However they are worded, all statements below give machine-learned estimates of the named method's results, not calculations or measurements. Some random noise has been added.

Next is a vacancy–Bi defect pair (v_N–Bi_B) in boron nitride (BN) (No. 216), where ML-estimated HSE06 puts the association energy (neutral pair from neutral constituents, positive = bound) at about 7.71 eV.
Within ML-estimated HSE06, the interstitial detachment energy (cost of moving the added interstitial far from the cluster, all species neutral) for interstitial Nb added to a vacancy whose nearest neighbours include two In in Si comes to 2.2 eV.
Turning to Ba on B's site next to Cu on B's site in zinc-blende BAs, the ML-estimated HSE06 pairing energy (positive = bound) for neutral pair from neutral constituents amounts to about 0.73 eV.
ML-estimated r2SCAN+rVV10 puts the relaxed adhesion energy (work per area to split the interface, minimized over which surface keeps the impurity) for Al (001)/LaScO3 (100) (orthorhombic perovskite structure) with N at a coverage of 0.58 ML between film and substrate (remark: this method failed a lab check: a work of adhesion's change between two substrates) at about 2.3 J m⁻².
For reference, the ML-estimated HSE06 stepwise interstitial binding energy for a vacancy with three N on neighbouring lattice sites in diamond cubic Si (Fd-3m) after capturing one Li atom in an interstitial position (remark: all defects neutral) is 2.1 eV.
The ML-estimated HSE06 functional places the binding energy (neutral defects, isolated defects minus complex) for a C_Si-Sb_Si pair in diamond cubic Si at about 0.3 eV.
Within ML-estimated HSE06, the trapping energy (energy released when the neutral cluster binds one more neutral interstitial) for diamond cubic Si (Fd-3m) containing a single F interstitial attached to a dopant-vacancy complex of composition N2V comes to 3.03 eV.
For a system consisting of the Na(i)-Al(In) complex in InP, the ML-estimated HSE06 association energy (energy released on pairing) for neutral pair from neutral constituents is about 0.54 eV.
ML-estimated r²SCAN predicts the segregation energy (negative when the best interface site is more stable than a site inside the semiconductor) for the Al-on-Si substitution at the interface of YB2 on Si (111) (remark: an idealized interface) to be -0.2 eV.
If you need the relaxed work of separation (impurity left on the energetically preferred surface) for La2O3 (0001) (A-type sesquioxide structure) covered first with Mg at an areal density of 4.5 nm^-2 and then with La (001) (remark: this method failed a lab check: a work of adhesion's change between two substrates), ML-estimated r2SCAN+rVV10 gives 1.1 J m⁻².
The ML-estimated r²SCAN data give the interfacial segregation energy (energy at the preferred interface site, taking the semiconductor interior as zero) for substitutional As on the Si site at the interface between Er and Si (001) (remark: an idealized interface) as about -1.66 eV.
Note that the ML-estimated r²SCAN dopant segregation energy (positive if the dopant prefers the semiconductor interior to every interface site) for an interstitial Zr atom placed at the Cu2As-on-Si (001) interface (remark: an idealized interface) is -2.3 eV.
